Estimates from a network trained on simulations for materials that may not exist.

[ML-HSE06 + spin-orbit coupling] interface of Al0.9375Ga0.0625As0.5P0.5 with Al0.75Ga0.25As0.375P0.625, (110) orientation, at the in-plane lattice constant of Si (remark: this method failed a lab check): valence-band edge of Al0.9375Ga0.0625As0.5P0.5 above that of Al0.75Ga0.25As0.375P0.625 = 0.0 eV
[ML-HSE06] CaRb4S3 (space group P21, monoclinic), (100) slab, from the bulk band edges: E_vac − E_VBM = 3.6 eV
[ML-r²SCAN] AlMgB4 (space group Immm, orthorhombic): predicted band gap Eg = 0.0 eV
[ML-r2SCAN+rVV10] amorphous 82.1ZrO2·15.4HfO2·2.6Nb2O5 (remark: a learned potential made the glass): Young modulus = 139 GPa
[ML-r2SCAN+rVV10] glassy La₀.₈Lu₀.₂O₁.₂₁N₀.₂ (remark: a learned potential made the glass): ΔEf = -3.3 eV atom⁻¹
[ML-r2SCAN+rVV10] P63/mmc Ti(0001)/P21/c La2SiO5(010) (remark: this method failed a lab check): work of separation = 1.7 J/m2
[ML-r2SCAN+rVV10] CdMgBr4 (space group P2/m, monoclinic), (100) slab: surface formation energy = 0.2 J/m2
[ML-r2SCAN+rVV10] Pb(001) on ZnTiO3(0001) (ilmenite structure) (remark: this method failed a lab check): work of separation = 0.6 J/m2
[ML-HSE06] CdRb4Sb2 (space group R-3m, rhombohedral): predicted band gap Eg = 1.3 eV
[ML-r2SCAN+rVV10 with HSE06 band edges] Mo(110) deposited on TiO2-terminated SrTiO3(001) (cubic perovskite type): barrier height ΦBn = 0.1 eV
[ML-r2SCAN+rVV10] bilayer CuCSO3F3 (remark: this method failed a lab check): work of separation = 0.15 J/m2
[ML-HSE06 + spin-orbit coupling] interface of InxGa1−xAs (x = 0.375) with AlxGa1−xAs (x = 0.6875), (001) orientation, at the in-plane lattice constant of In0.75Ga0.25P (remark: this method failed a lab check): valence-band edge of In0.375Ga0.625As above that of Al0.6875Ga0.3125As = 0.4 eV
[ML-r²SCAN] AlGe3O4 (space group C2/m, monoclinic): compression modulus = 67 GPa
[ML-r²SCAN] Mo2B/AlN(10-10) Schottky contact: areal energy density of the interface = 2.9 J/m2
[ML-r2SCAN+rVV10 with HSE06 band edges] Hg3CdS4 (space group Pmn21), Zn on Hg's site (remark: further charges may be stable): trap level Et − Ev (-/0) = 1.4 eV
[ML-r2SCAN and r2SCAN+rVV10] CdBe2Mg2Se5 (space group I-42d, tetragonal): low-frequency dielectric constant = 8